Estimates, from a fitted model

# ML-estimated band gap [eV]; ML-estimated heat of formation [eV/atom]; ML-estimated Young's modulus [GPa]; ML-estimated Debye characteristic temperature [K]
MnZrO4: 1.9 -2.83 271 620
NaMgP: 1.9 -0.77 63 430
Ag0.3Cu0.701Ga4.386Se8.613: 1.6 -0.66 56 240
Sr5Y2SiSb2O15: 4.6 -3.09 175 480
Bi12SnSe20: 0.55 -0.32 46.9 170
Cu0.2Ag0.8I: 2.8 -0.33 19.7 110
Cu2RbBCl2O3: 3.0 -1.62 38.1 240
Sr2.7Ba0.3ZnNb2O9: 3.8 -3.05 166 400
Co2K4S11: 1.8 -0.76 25.4 220
Ca3.4Ce0.6Bi3: 0.36 -1.01 56 190
MgZr2As2O10: 5.1 -2.68 166 520
CdTe3I12Br2: 1.7 -0.25 15.8 110
Rh4Sr5Ba9O22: 0.9 -2.50 115 310
GaNaCsCl5: 5.5 -1.87 17.4 170
Cd3Cs2S4: 3.2 -1.04 34.4 180
InNbRb3As3O10: 3.2 -1.97 58 280